Surrogate-model predictions

| compound | symmetry | system | functional | binding energy E_b (Fermi level at the valence band maximum, positive means attraction) [eV] |
|---|---|---|---|---|
| wurtzite GaN | P63mc | C on N's site next to F on N's site | ML-predicted HSE06 | 0.01 |